Rb6In21ReNi27Pt3 (space group P-3m1) / ML-r2SCAN / Im ε_inter at ħω = 2 eV 13